At the ML-HSE06 with spin–orbit coupling level, In0.3125Al0.6875As0.75P0.25/In0.5625Al0.4375As0.75Sb0.25 on GaAs(001) (remark: this method failed a lab check) shows a hole barrier from the first layer into the second of -0.76 eV.
At the ML-HSE06 with spin–orbit coupling level, Si0.5Ge0.40625Sn0.09375/Si0.90625Sn0.09375 on Si0.25Ge0.75(001) (remark: this method failed a lab check) shows a hole barrier from the first layer into the second of 0.25 eV.
At the ML-HSE06 with spin–orbit coupling level, the In0.375Ga0.625As0.75P0.25/InxGa1−xP (x = 0.125) heterojunction, coherently strained to (001)-oriented AlAs0.8125P0.1875 (remark: this method failed a lab check) shows a hole barrier from the first layer into the second of 0.39 eV.
At the ML-HSE06 with spin–orbit coupling level, the ZnSe/GaAs1−xPx (x = 0.5625) heterojunction, coherently strained to (110)-oriented GaAs (remark: this method failed a lab check) shows a hole barrier from the first layer into the second of -0.77 eV.
At the ML-HSE06 with spin–orbit coupling level, the InAs1−xPx (x = 0.4375)/AlP1−xSbx (x = 0.625) heterojunction, coherently strained to (001)-oriented GaAs (remark: this method failed a lab check) shows a hole barrier from the first layer into the second of -0.21 eV.
According to ML-HSE06 with spin–orbit coupling, the Ge/AlP heterojunction, coherently strained to (110)-oriented In0.25Al0.75P (remark: this method failed a lab check) has a hole barrier from the first layer into the second of 1.77 eV.
According to ML-HSE06 with spin–orbit coupling, the Al0.1875Ga0.8125As0.125Sb0.875/InxAl1−xAs (x = 0.5) heterojunction, coherently strained to (001)-oriented GaSb (remark: this method failed a lab check) has a hole barrier from the first layer into the second of 0.59 eV.
According to ML-HSE06 with spin–orbit coupling, the GaSb/In0.625Al0.1875Ga0.1875As0.75Sb0.25 heterojunction, coherently strained to (001)-oriented InP (remark: this method failed a lab check) has a hole barrier from the first layer into the second of 0.58 eV.
At the ML-HSE06 with spin–orbit coupling level, the InAs/In0.4375Al0.125Ga0.4375As heterojunction, coherently strained to (001)-oriented In0.625Ga0.375As (remark: this method failed a lab check) shows a hole barrier from the first layer into the second of 0.13 eV.
According to ML-HSE06 with spin–orbit coupling, the InxGa1−xP (x = 0.125)/GaP heterojunction, coherently strained to (110)-oriented AlAs (remark: this method failed a lab check) has a hole barrier from the first layer into the second of -0.03 eV.
At the ML-HSE06 with spin–orbit coupling level, the InxGa1−xAs (x = 0.3125)/InxGa1−xAs (x = 0.5625) heterojunction, coherently strained to (001)-oriented InAs (remark: this method failed a lab check) shows a hole barrier from the first layer into the second of 0.10 eV.
According to ML-HSE06 with spin–orbit coupling, the ZnxCd1−xSe (x = 0.1875)/AlAs1−xSbx (x = 0.875) heterojunction, coherently strained to (001)-oriented InAs (remark: this method failed a lab check) has a hole barrier from the first layer into the second of -1.07 eV.
At the ML-HSE06 with spin–orbit coupling level, the Al0.25Ga0.75As0.8125P0.1875/InSb heterojunction, coherently strained to (001)-oriented GaAs (remark: this method failed a lab check) shows a hole barrier from the first layer into the second of -1.57 eV.
At the ML-HSE06 with spin–orbit coupling level, the Al0.6875Ga0.3125As0.6875P0.3125/In0.125Ga0.875As0.6875Sb0.3125 heterojunction, coherently strained to (001)-oriented InSb (remark: this method failed a lab check) shows a hole barrier from the first layer into the second of -0.40 eV.
According to ML-HSE06 with spin–orbit coupling, the InxAl1−xSb (x = 0.125)/Zn0.25Cd0.125Mg0.625Se heterojunction, coherently strained to (110)-oriented GaSb (remark: this method failed a lab check) has a hole barrier from the first layer into the second of 1.85 eV.
According to ML-HSE06 with spin–orbit coupling, Al0.5Ga0.5As0.6875Sb0.3125/AlAs0.9375Sb0.0625 on InP(001) (remark: this method failed a lab check) has a hole barrier from the first layer into the second of 0.43 eV.